Approximate values from a learned model.

Formula; Symmetry; System; Functional; Remark; Result
MgZnCd₂S₄; R32; -; ML-r2SCAN, quasi-harmonic to first order; -; r²SCAN orientation-averaged coefficient of linear thermal expansion at 300 K 5 10⁻⁶/K
Ba2YCu5S6; C2/m; neutral S vacancy, S-rich; ML-DFT-r2SCAN; -; ΔEf 3.3 eV
RhIr; Pnma; (101) slab; ML-DFT-r2SCAN; -; work function φ 5.1 eV
SrLa₉Ga₄SiGeP₄; P4/nmm; -; ML-DFT-r2SCAN; -; bulk modulus B0 61 GPa
LaIn₂Te; P4/mmm; (111) slab; ML-RPBE; -; DFT-RPBE OH adsorption energy -0.8 eV
Mg15Cr; P-6m2; (11-21) surface; ML-DFT-r2SCAN; -; surface energy σ 0.7 J/m^2
I4/m Zr5Te4(100) on F-43m YPtSb(110); -; -; ML-r2SCAN+rVV10; this method failed a lab check; interfacial work of separation 1.0 J/m^2
glassy HfGeB (atomic ratio Hf:Ge:B = 90:4:6); -; -; ML-DFT-r2SCAN; a learned potential made the glass; ρ 13.3 g/cm^3
amorphous Si47Ni20Ca17B16 oxynitride with 28% N; -; -; ML-r2SCAN with HSE06's shift; "a learned potential made the glass; this method failed a lab check"; estimated optical band gap Eg from the Tauc plot 4.4 eV
niobium carbide (100)/1L palladium diselenide junction; -; -; ML-r2SCAN+rVV10 with HSE06 band edges; this method failed a lab check; barrier height ΦBn 0.7 eV
LaAg3Ga2; Cmmm; (001) surface; ML-DFT (LDA); -; work function φ 4.1 eV
W₁₆.₆Si₆.₇Sc₃.₂Ba₂.₆O₇₀.₈ glass; -; -; ML-DFT-r2SCAN; a learned potential made the glass; DC dielectric constant 9
Pd₅AuIn₃; P6₃/mcm; -; ML-DFT-r2SCAN; -; bulk modulus B0 142 GPa
Pb3SiTe4; P4/mmm; (001) surface; ML-r2SCAN+rVV10; -; ionization potential 4.4 eV
tantalum trialuminide (TaAl₃); I4/mmm; -; ML-PBEsol + SOC; -; resistivity ρ at 300 K 26 μΩ-cm
Nb₂₇.₆Ba₁.₈O₇₀.₇ glass; -; -; ML-r2SCAN+rVV10; a learned potential made the glass; ρ 4.3 g/cm^3
niobium diantimonide (10-1) [C2/m] on top of germanium dioxide (110) [P4₂/mnm]; -; -; ML-r2SCAN+rVV10 with HSE06 band edges; this method failed a lab check; barrier height ΦBn 0.4 eV
crystalline Nb₃VN₄ in contact with zirconia, interfacial oxygen 4.5 nm⁻²; -; -; ML-DFT-r2SCAN; a learned potential made the glass; ideal work of separation with unrelaxed surfaces 4.2 J/m^2
Li₂Pt₃; Im-3; -; ML-DFT-r2SCAN; -; Drude plasma energy ħΩ_p 4.4 eV
SnGeS₂; P2₁/c; -; ML-r2SCAN+rVV10; -; formation energy -0.4 eV per atom
calcium selenogallate (CaGa₂Se₄); Fddd; Ga-site Cr (CrGa); ML-r2SCAN with HSE06 band edges; further charges may be stable; ε(1+/0) − Ev 0.8 eV
interface of CdSSe (18.75% Se) with indium phosphide grown on InP(001); -; -; ML-HSE06 + SOC; this method failed a lab check; CBO (InP relative to CdS₀.₈₁₂₅Se₀.₁₈₇₅) 0.2 eV
SFrBi; F-43m; (110) surface, from the bulk band edges; ML-DFT-HSE06; -; ionization potential 3.4 eV
columbium (Nb); -; single fluorine impurity atom; ML-DFT-r2SCAN; -; heat of solution with respect to the pure elemental solute -1.8 eV